Estimates for ideal, clean interfaces

compound	method	remark	work of separation [J m-2]
P6/mmm LaZn5(0001) on P-6m2 MoC(10-10)	ML-predicted r2SCAN+rVV10	-	3.31
orthorhombic LaAsTe(001)/tetragonal Si<sub>3</sub>Ge(112) [diamond structure (110)] interface	ML-predicted r2SCAN+rVV10	-	1.22
delafossite CuCrO<sub>2</sub>(1-102)/tetragonal SnO<sub>2</sub>(101) interface	ML-predicted r2SCAN+rVV10	-	1.39
P6/mmm VB2(10-12) on Fm-3m KBr(100)	ML-predicted r2SCAN+rVV10	this method failed a lab check: work of separation	0.72
I4/mmm Y2BiO2(103) on P4/mmm TaRu(101)	ML-predicted r2SCAN+rVV10	-	2.53
cubic LuPd(110)/hexagonal Zr<sub>5</sub>Si<sub>3</sub>(10-10) interface	ML-predicted r2SCAN+rVV10	-	2.86
tetragonal Cu2ZnGeS4(001) with a trigonal BaSb2O6(10-12) overlayer	ML-predicted r2SCAN+rVV10	-	0.87
orthorhombic ScGe(111)/β-Mo<sub>2</sub>N(001) interface	ML-predicted r2SCAN+rVV10	-	2.75
Pm-3n W(111) on Cmcm Pd3S(001)	ML-predicted r2SCAN+rVV10	-	4.66
monoclinic Pd<sub>7</sub>Se<sub>2</sub>(10-1)/cubic V<sub>3</sub>Si(100) interface	ML-predicted r2SCAN+rVV10	-	4.24
Hf(0001) coating on MoN(0001)	ML-predicted r2SCAN+rVV10	this method has passed no lab check, and failed one on pairs that react	5.37
tetragonal Hf<sub>2</sub>Si(001)/fcc Ag(100) interface	ML-predicted r2SCAN+rVV10	-	3.28
bcc K(111)/cubic DyH<sub>2</sub>(111) interface	ML-predicted r2SCAN+rVV10	-	0.49
I4/mcm Hf2Si(001) on P4/mmm FePt(101)	ML-predicted r2SCAN+rVV10	-	4.23
Pm-3m Ti3InN(100) on Fm-3m GeTe(111)	ML-predicted r2SCAN+rVV10	this method failed a lab check: work of separation	2.13
Pnma CaSc2O4(001) on R-3m YOF(0001)	ML-predicted r2SCAN+rVV10	-	1.04